Estimates, from a fitted model

Columns: ML-estimated thermal conductivity k [W/(m K)]; ML-estimated bulk modulus K [gigapascals]; ML-estimated average volume per atom [Å³]
Rb2SiAs2, 1.35 19.9 32
Sr2S5As2, 1.05 32.8 25
Ba4NdB3O10, 1.43 76 15.5
Na2Zn3SiAs4, 2.03 46.7 21
Lu4RuBrO4, 2.09 112 16.4
Ga3Ag3SnTe6S, 0.437 36.5 28
LiNdO8Te2, 2.60 100 12.9
SbEuO3, 3.52 89 15.2
Zn0.3Cd0.7Te, 2.57 43.6 32
Cu0.55Ag0.4InTe1.9Se0.1 [I-42d], 1.44 39.8 31
Ca1.004Mg0.982Fe0.011Mn0.0009Cr0.0021C2O6, 5.7 98 10.6
Lu2Se3, 3.08 55 27
KTlTe2, 0.63 17.8 35
Zn0.31Mg0.69Se, 3.80 55 25
Al4SnTe7, 0.96 22.9 32
KAg5Te3 [P42/mnm], 0.206 36.7 26
Ho3Fe5O12, 5.4 163 11.8
GaP3I12, 0.60 9.5 41
LaMnSO, 2.75 77 18.2
Li2PtO2, 5.6 98 10.6
Ta0.05Ti0.95S2, 4.95 46.0 19.2
CuNbO2, 11.1 151 12.0
K1.2Na1.8SbS4, 1.05 19.2 26
Ca5Ga2Sb6, 1.38 43.9 29
Al0.6In0.4As [F-43m], 7.7 70 25
Na2PSe2, 1.12 23.3 25
Li4Si5O12, 4.73 69 11.4
TmAlIr, 16.8 136 18.4
MnSe3As [R-3], 3.66 33.2 24
MnTa2, 19.3 222 15.9
Ag8SiO6, 1.07 84 14.7
CsCl0.4Br0.6, 0.70 16.7 38